Machine-learning estimates, not calculations

Compound	Symmetry	Case	Functional	Remark	Result
tetragonal SrTiO3	I4/mcm	B on the Ti site paired with S at an O site	surrogate HSE06	shallow levels aren't counted	(+5/+3) level measured from the valence band maximum 1.24 eV
orthorhombic Si2N2O	-	first-neighbour pair formed by W on the Si sublattice and O substituting for N	ML-estimated HSE06	shallow levels aren't counted	transition level for +2/+1 relative to the VBM 1.54 eV
LiTaO3	R3c	Ge migration by the interstitial mechanism, rhombohedral, charge 0	surrogate r2SCAN	-	rate-limiting migration barrier 0.81 eV
3C-GaP	-	Ge at a site normally held by Ga and a vacancy on the Ga sublattice on neighbouring sites	ML-estimated HSE06	-	binding energy, neutral complex from neutral partners 2.21 eV
wurtzite GaN	-	1NN complex of one Si atom in place of a host N atom with Mn on the Ga sublattice	surrogate HSE06	-	binding energy of the complex formed via Mn_Ga(0) + Si_N(-1) → Mn_Ga–Si_N(-1) 1.03 eV
diamond cubic Si	-	nearest-neighbor pair of palladium in place of one silicon atom and a palladium atom occupying a silicon site	ML-estimated HSE06	shallow levels aren't counted	ε(+1/0) above the valence band maximum 0.27 eV
monoclinic HfO2	-	La_Hf-N_i complex	ML-predicted HSE06	shallow levels aren't counted	charge transition level (-2/-4) below the conduction band minimum 1.77 eV
α-quartz SiO2	-	complex of Ge replacing a Si atom and an extra, interstitial Si atom	estimated HSE06	shallow levels aren't counted	transition level above valence band (+2/+1) 3.43 eV
ZrO2	-	Pd_i in the +2 charge state, tetragonal	ML-estimated r2SCAN	-	migration barrier 2.08 eV
rutile (TiO2)	-	Sc occupying one Ti site immediately neighbouring the P_O substitutional defect	ML-predicted HSE06	-	binding energy (positive if they attract) (between neutral defects) 2.05 eV
WSe2	P63/mmc	Ge migration by the interstitial mechanism, bulk 2H, charge -2	ML-HSE06	-	migration barrier 1.27 eV
wurtzite AlN	P63mc	Be_Al-Sc_Al pair	ML-estimated HSE06	-	defect-pair binding energy for Be_Al(-1) + Sc_Al(0) → Be_Al–Sc_Al(-1) 0.1 eV
fluorite CaF2	-	single Na atom replacing Ca adjacent to Sb substituting for Ca	ML-estimated HSE06	shallow levels aren't counted	(+1/0) level measured from the valence band maximum 0.9 eV
α-Al2O3	-	nearest-neighbor pair of substitutional Fe on the Al sublattice and Cl replacing an O atom	surrogate HSE06	-	binding energy (positive if they attract) (Cl_O(-1) + Fe_Al(-2) → Cl_O–Fe_Al(-3)) 1.24 eV
bulk hexagonal BN	-	nearest-neighbour pair of one La atom in place of a host B atom and one La atom in place of a host B atom	estimated HSE06	-	binding energy (positive if they attract) (La_B(0) + La_B(+1) → La_B–La_B(+1)) 1.36 eV
hexagonal La2O3	P-3m1	complex of calcium replacing a lanthanum atom and an extra, interstitial cobalt atom	surrogate HSE06	-	binding energy (positive if they attract) (Ca_La(-1) + Co_i(-1) → Ca_La–Co_i(-2)) 0.19 eV